According to an ML model of a dielectric-dependent hybrid+SOC, the Ag$_{0.5}$Na$_{0.5}$TaO$_3$/CaSn$_{0.25}$Zr$_{0.75}$O$_3$ heterojunction grown on SrTiO$_3$(001) (remark: this method failed a lab check) has a hole barrier from Na$_{0.5}$Ag$_{0.5}$TaO$_3$ into CaZr$_{0.75}$Sn$_{0.25}$O$_3$ of 1.0 eV.

According to ML-DFT (r2SCAN), NaTaO3 (I41) has a high-frequency dielectric constant ε$_∞$ (r2SCAN) of 3.9.

According to ML-DFT (r2SCAN), La2O2S (P-3m1) (at 300 K) has an isotopically pure κ$_{ph}$ of 11 W/mK.

At the ML-r2SCAN+rVV10 level, the IrO$_2$(110)/1L-SnSe contact shows an unrelaxed W$_{sep}$ of 2.5 J/m2.

At the ML-DFT (r2SCAN) level, TeS (P3$_2$21, #154) shows a hole mass of 0.7 m_e.

According to ML-r2SCAN+rVV10, Tl2Nb3O5Cl7 (C2/c) has a hole mass of 2.6 m_e.

According to ML-DFT (r2SCAN), a-Ta–Pb–O (18.4 at.% Ta, 17.7 at.% Pb and 63.8 at.% O) (remark: a learned potential made the glass) has a static dielectric constant of 22.

According to ML-DFT (r2SCAN), neutral $\mathrm{V_{Al}}$ in Sr$_7$Al$_9$CoNi$_5$ (P-4, #81) (Al-rich) has a formation energy of 1.8 eV.

According to ML-r2SCAN+rVV10, a-Zr–La–Sc–O (25.2 at.% Zr, 7.3 at.% La, 2.4 at.% Sc and 65 at.% O) (remark: a learned potential made the glass) has a formation energy of -3.7 eV atom⁻¹.

According to ML-DFT (r2SCAN), a dilute Cu solute in La (P63/mmc) has a solution energy relative to the elemental solute of 0.4 eV.

According to ML-hybrid DFT (HSE06), Hg$_3$As$_2$S$_6$ (P-3, #147) has a high-frequency dielectric constant of 7.0.

At the ML-r2SCAN with HSE06's shift level, a-Zr–Y–O (24.9 at.% Zr, 10.2 at.% Y and 65 at.% O) (remark: a learned potential made the glass; this method failed a lab check) shows an estimated E$_g$ (Tauc) of 5.2 eV.